Estimates from a network trained on simulations for real and hypothetical materials

ML-r²SCAN run on (0001) YAg₂Ga surface (#194) finished: specific surface energy = 1.2 J/m2
ML-r²SCAN and HSE06 run on BaLuInTe₄ (#189) finished: ion-clamped dielectric constant = 7.0